A fitted model's guesses (not first-principles results):

## Li5Tl4Ag4Zn2In5Se20 (I-4)
ML-DFT-r2SCAN results
r2SCAN electronic dielectric constant: 7.9

## Mg(0001)–YF₃(111) interface
ML-r²SCAN+rVV10 with HSE06 band edges results
ΦBn: 2.8 eV

## amorphous aluminum hafnium titanium oxide (Hf/(Al+Hf+Ti) = 0.35, Ti/(Al+Hf+Ti) = 0.14)
ML-r²SCAN with HSE06's shift results
remark: a learned potential made the glass; this method failed a lab check
predicted Tauc gap: 4.3 eV

## vacancy-ordered double perovskite K₂RuBr₆
ML-DFT-HSE06 results
predicted E_gap: 1.3 eV

## 1L MoSi₂N₄ on a NiAl(110) electrode
ML-r²SCAN+rVV10 with HSE06 band edges results
remark: this method failed a lab check
ΦBn: 1.0 eV

## Rh₂Ge₅ (C2/c), (1-20) slab
ML-DFT-r2SCAN results
vacuum work function: 4.6 eV

## AsSb₃O₉ (P2₁/m), (001) slab, from the bulk band edges
ML-DFT-HSE06 results
ionization potential: 8.5 eV

## AgPtScO4 (Imma)
ML-DFT-PBEsol results
E_form: -1.5 eV atom⁻¹

## BaPt₂S₃ (Cmcm)
ML-DFT-r2SCAN results
remark: without LO-TO splitting
highest Γ-point phonon frequency: 418 1/cm

## TiAg₂Al₅ (I4/mmm)
ML-DFT-PBEsol results
bulk modulus B: 111 GPa

## Ac₂AgPO₂ (P6₃/mmc), (10-10) slab
ML-DFT-r2SCAN results
E_surf: 0.8 J/m2

## monolayer MoSSe (Se side down) on In(101)
ML-r²SCAN+rVV10 with HSE06 band edges results
remark: this method failed a lab check
ΦBn: 0.5 eV

## Mn₂Pd₅Sn (Pbam), (041) slab
ML-DFT-r2SCAN results
vacuum work function: 4.6 eV

## C₂₆H₂₂N₄O₂ (P-1)
ML-r²SCAN+rVV10 results
bulk modulus B: 14 GPa

## ordered Mg₀.₅Zn₀.₅Te (R3m), (11-20) slab
ML-DFT-r2SCAN results
ionization potential: 5.7 eV

## Ga₄Bi₄Pd₄Pb₃ (Pma2)
ML-r²SCAN+rVV10 results
shear modulus: 20 GPa